Surrogate-model predictions

Diffusion of C-site Bi via C vacancies in SiC (space group F-43m, cubic) (3C, charge state -1) was studied in surrogate DFT (r2SCAN), where its migration barrier equals 5.41 eV.
Within ML-hybrid DFT (HSE06), F_{i} diffusion in Y2O3 (space group Ia-3, cubic) (bixbyite, charge state +1) is found to have a migration barrier of 2.54 eV.